# Predictions of a model fitted to DFT for known or invented materials (not first-principles results)

With ML-HSE06 + SOC, we obtain for the In0.3125Al0.6875As0.375Sb0.625–In0.375Al0.625As0.75Sb0.25 heterointerface on a (001) In0.625Al0.375As substrate an estimated energy gap of In0.375Al0.625As0.75Sb0.25 of 1.33 eV.
With ML-r2SCAN meta-GGA, we obtain for IrZn5Cr2 [No. 38] a r.m.s. Fermi speed of 4.07 ×10⁵ m/s.
With ML-HSE06 hybrid DFT, we obtain for AlSrSiO3N [No. 139] an estimated direct band gap of 4.95 eV.
Calculations on V2HfMn2O6 [No. 62] with ML-r2SCAN+U yield a separation between the lowest conduction band and the next one of the same spin of 0.19 eV.